Estimates, from a fitted model

For each compound: ML-estimated heat of formation [eV/atom]; ML-estimated mean atomic volume [Å³]; ML-estimated Young's modulus [GPa]; ML-estimated thermal conductivity κ [W m⁻¹ K⁻¹]; ML-estimated incompressibility [GPa]
intermetallic Cu2Zr, -0.17, 15.29, 119, 22, 123
erbium sulfide (Er15S19), -2.32, 21.8, 107, 6.2, 90
P2WS7, -0.40, 23.6, 32.8, 4.8, 17.8
Sn0.79Ge0.21Se, -0.42, 26.1, 41.4, 0.9, 34.4
potassium tin bromide (K3Sn2Br7), -1.37, 34.6, 17.6, 0.43, 12.7
sodium strontium nitride (NaSrN), -0.38, 18.84, 75, 3.1, 58
CeSi2O6 (C2/m), -3.31, 13.13, 132, 5.6, 97
Sm6Y2Sb2SO8, -3.17, 19.07, 110, 1.8, 95
intermetallic Be3Bi2, 0.12, 18.75, 71, 7.1, 60
NiBi2O4, -1.27, 14.70, 79, 2.0, 66
gadolinium zinc copper oxide (GdZn0.95Cu0.05O2.968), -2.72, 12.19, 151, 4.1, 152
aluminum fluoride (Al3F5), -3.03, 13.41, 58, 3.7, 37.7
intermetallic CdPt, -0.38, 16.60, 133, 160, 154
orthorhombic tungsten carbide (W3C8) (Amm2), -0.04, 9.02, 607, 90, 354
osmium tetrachloride, -0.57, 24.5, 21.5, 2.6, 14.0
Fe2.3491Sm0.0479Mn0.588O4, -1.81, 10.64, 158, 6.3, 174